glassy Ni61B23Co16 was studied in ML-r²SCAN (remark: a learned potential made the glass), where its density equals 8.33 g/cm³.
PbO-doped La2O3 glass (16.5 mol% PbO) was studied in ML-r2SCAN+rVV10 (remark: a learned potential made the glass), where its density equals 6.41 g/cm³.
Within ML-r2SCAN+rVV10, Hf0.71Si0.29O1.04N0.64 glass (remark: a learned potential made the glass) is found to have a density of 8.02 g/cm³.
amorphous Hf59Ni33Sr8 oxide was studied in ML-r2SCAN+rVV10 (remark: a learned potential made the glass), where its density equals 8.27 g/cm³.
BaO/B2O3-doped SiO2 glass (15.5 mol% BaO and 3.6 mol% B2O3) was studied in ML-r2SCAN+rVV10 (remark: a learned potential made the glass), where its density equals 2.82 g/cm³.
Within ML-r2SCAN+rVV10, ZrO2-TiO2-Al2O3-La2O3 glass (molar ratio 48.9:37.5:7.4:6.2) (remark: a learned potential made the glass) is found to have a density of 4.87 g/cm³.
Nb2O5-CaO-SiO2 glass (molar ratio 46:40.9:13.1) was studied in ML-r2SCAN+rVV10 (remark: a learned potential made the glass), where its density equals 4.07 g/cm³.
amorphous Al87Cu8B5 oxide was studied in ML-r2SCAN+rVV10 (remark: a learned potential made the glass), where its density equals 3.29 g/cm³.
Y2O3-Al2O3-HfO2 glass (molar ratio 30.5:25.8:43.8) was studied in ML-r2SCAN+rVV10 (remark: a learned potential made the glass), where its density equals 5.98 g/cm³.
As59Sc41 glass was studied in ML-r2SCAN+rVV10 (remark: a learned potential made the glass), where its density equals 4.64 g/cm³.
Within ML-r2SCAN+rVV10, S70Zn16Ag14 glass (remark: a learned potential made the glass) is found to have a density of 3.62 g/cm³.
amorphous Sb58P10Te32 was studied in ML-r2SCAN+rVV10 (remark: a learned potential made the glass), where its density equals 5.85 g/cm³.